# A fitted model's guesses (not first-principles results)

* tetragonal AuInSn in P42/mmc: ML-HSE06 estimated bandgap energy 0.00 eV